The following values are all machine-learning estimates of the named functional's results, rather than calculations or measurements. Some random noise has been added.

In surrogate HSE06, the pair binding strength (energy by which the neutral pair lies below its separate neutral constituents) associated with a complex of Sb on a host lattice site and the Ta_i defect at nearest-neighbour separation in Ge (Fd-3m) is 0.29 eV.
[surrogate HSE06] The pair stabilization energy (energy saved by combining two neutral defects into a neutral complex) for the nearest-neighbour pair of Co occupying one Si site and an interstitial vanadium atom in SiGe, ordered as zinc blende (the real alloy is random) is 2.5 eV.
What does surrogate HSE06 give for the defect-pair binding energy (all species neutral, positive for attraction) of an extra N atom between lattice sites as a nearest neighbour of the Cr_Si substitutional defect in SiGe? about 1.9 eV.
The entry for one Na atom in an interstitial position immediately neighbouring Se on a host lattice site in germanium records the surrogate HSE06 binding energy (energy released when two neutral defects form a neutral pair) as 1.0 eV.
With surrogate HSE06, the pair binding energy for the nearest-neighbour configuration of substitutional W on the Si site and S occupying one Ge site in SiGe (remark: all defects neutral) is 2.1 eV.
Density functional theory with surrogate HSE06 puts the pairwise binding energy for B at an interstitial site with one Cr atom in an interstitial position as its nearest neighbour in Ge (Fd-3m) (remark: all defects neutral) at 2.0 eV.
If you need the vacancy-dopant cluster binding energy (amount by which the neutral cluster lies below all its isolated neutral parts) for the vacancy-centred CS2V cluster in germanium, surrogate HSE06 gives 4.6 eV.
Surrogate HSE06 pair dissociation energy (energy needed to split the neutral pair into isolated neutral defects) for a complex of substitutional Ti and Sc at a site normally held by Si at nearest-neighbour separation in Si (Fd-3m): 2.2 eV.
If surrogate HSE06 is used for the nearest-neighbour pair of one Sr atom in place of a host Si atom and Fe at a site normally held by Ge in SiGe, ordered as zinc blende (the real alloy is random), the resulting binding energy (cost of moving the two defects far apart, all species neutral) is 1.8 eV.
With the surrogate HSE06 functional, the interstitial trapping energy for Li at an interstitial site added to the vacancy-centred Te2V cluster in Si (remark: all defects neutral) works out to about 1.35 eV.
Property: binding energy of the added interstitial; system: N at an interstitial site held at the dopant-decorated vacancy C4V in silicon (remark: all defects neutral); surrogate HSE06 value: about 2.1 eV.
For the binding energy (cost of moving the two defects far apart, all species neutral) of the nearest-neighbour pair of interstitial O and the Au interstitial in Si, surrogate HSE06 yields 0.61 eV.
Note on an interstitial Mo atom trapped by the Se2V cluster in Ge (Fd-3m) (remark: all defects neutral): binding energy of the added interstitial with surrogate HSE06 is 1.9 eV.
